Estimated by a model fitted to DFT

Crystal & Functional & Remark & W$_{sep}$ [J/m²] \\
\hline
HfRu(110) (Pm-3m) on top of Ga$_{2}$O$_{3}$(10-11) (R-3c) & ML-estimated r²SCAN+rVV10 & this method failed a lab check: work of separation & 3.3 \\
NiAl(110) (Pm-3m) on top of ZrO$_{2}$(111) (Fm-3m) & ML-estimated r²SCAN+rVV10 & this method failed a lab check: work of separation & 0.9 \\
P42/mnm MgF2(101) on Pbcm PbO(100) & ML-estimated r²SCAN+rVV10 & - & 0.3 \\
AgCuS(010) (Cmcm) on top of Ge(110) (Fd-3m) & ML-estimated r²SCAN+rVV10 & - & 1.4 \\